Surrogate-model predictions

Pm-3m trinickel silicide (100)/P-4m2 InGaAs2(100) [zincblende (110)] interface by ML-estimated r2SCAN+rVV10 (remark: this method failed a lab check: work of separation) => work of separation 3.1 J m⁻²